These calculated values have been blurred a little, so none is exact

We ran approximate HSE06 on the nearest-neighbour configuration of substitutional O on the N site and a single N vacancy in BN (F-43m) (remark: O_N–v_N can rearrange into a lower defect; v_N can rearrange into a lower defect) and found that its neutral binding energy is 2.84 eV.

We ran approximate HSE06 on the O_S-V_S pair in bulk 2H-WS2 and found that its (0/-1) level measured from the valence band maximum is 1.25 eV.

When Sb on interstitial sites, q = -1 in HfZrO4 (Pc) (ordered ferroelectric) is calculated with approximate HSE06 (remark: In r2SCAN a form with the displaced host atom further from the guest, or the host further rearranged, lies up to 0.4 eV below the lowest compact form), the kinetic barrier to long-range diffusion (along [0 0 1]) is 1.33 eV.

We ran approximate HSE06 on the first-neighbour pair formed by Zn substituting for Al and a single Ca atom replacing Al in α-Al2O3 and found that its energy of the 0/-1 transition above the valence band top is 1.78 eV.